Estimated by a model fitted to DFT

[estimated HSE06] α-Al2O3, C at an O site next to a K atom at an interstitial site (remark: shallow levels aren't counted): energy of the +4/+3 transition above the valence band top = 1.79 eV